| crystal | space group | system | functional | remark | result |
|---|---|---|---|---|---|
| a-Mg0.9Hf0.1O0.67N0.29 deposited on GaN | - | - | ML-r2SCAN with hybrid band edges | a learned potential made the glass; this method failed a lab check | electron barrier 0.3 eV |
| F6K2MgPd | Fm-3m | - | ML-r2SCAN+U | - | hole mass 6 m_e |
| Mo5P2Si(121) slab | Immm | - | ML-r2SCAN+rVV10 | - | work function 4.5 eV |
| aluminum vanadate | I4_1md | for T = 300 K | ML-r2SCAN+rVV10 | - | isotopically pure lattice thermal conductivity 7 W/(m K) |
| CaCd2Se3 | Cc | - | ML-r2SCAN meta-GGA | - | electronic permittivity by r2SCAN 5.1 |
| ScAl3(100) (Pm-3m) on MgPdF6(01-12) (R-3) | - | - | ML-r2SCAN+rVV10 with HSE06 band edges | this method failed a lab check | electron barrier 0.9 eV |
| monolayer PtSe2 on a HfSiS electrode | - | - | ML-r2SCAN+rVV10 | - | unrelaxed work of separation 0.3 J/m² |
| a-SiYBON (18.1 at.% Si, 13.6 at.% Y, 9.5 at.% B, 34.7 at.% O and 24.1 at.% N) | - | - | ML-r2SCAN meta-GGA | a learned potential made the glass | static dielectric constant 11 |
| VIr8 | I4/mmm | - | ML-DFT (PBEsol) | - | energy of formation -0.2 eV per atom |
| film of B13C2(0001) (R-3m) on KCl(100) (Fm-3m) | - | - | ML-r2SCAN+rVV10 | this method failed a lab check | work of separation 0.5 J/m² |
| NiSr3Y | P2_1/m | - | ML-r2SCAN+rVV10 | - | estimated band gap 0.0 eV |
| BBaO4Y | P-6m2 | V_O | ML-DD-RSH-CAM | further charges may be stable | transition level above valence band (0/-1) 6.7 eV |
| Ni(111)/ZnO(10−10) | - | - | ML-r2SCAN+rVV10 with HSE06 band edges | - | electron barrier 0.3 eV |
| Al3As4Sb | P-43m | - | ML-GW (G0W0@HSE06) | - | estimated band gap 1.2 eV |
| Ag2SiS3 | Cmc21 | (100) surface | an ML model of the study of adsorption in HSE06+D4 (starting from r2SCAN's structures) | - | adsorption energy of H by HSE06+D4 1.8 eV |
| B8Nb7Ru6(010) slab | Pm | - | ML-r2SCAN meta-GGA | - | surface energy 3.1 J/m² |